According to ML-r2SCAN with hybrid band edges, GaN covered by B0.6Y0.4O1.5 (remark: a learned potential made the glass; this method failed a lab check) has an electron injection barrier of 3.03 eV. According to ML-r2SCAN with hybrid band edges, GaN covered by Be0.5Zr0.5O0.91N0.39 (remark: a learned potential made the glass; this method failed a lab check) has an electron injection barrier of 1.03 eV. According to ML-r2SCAN with hybrid band edges, GaN covered by Mg0.9Ge0.1O1.1 (remark: a learned potential made the glass; this method failed a lab check) has an electron injection barrier of 0.95 eV. At the ML-r2SCAN with hybrid band edges level, InAs covered by Al0.9Y0.1O1.5 (remark: a learned potential made the glass; this method failed a lab check) shows an electron injection barrier of 3.55 eV.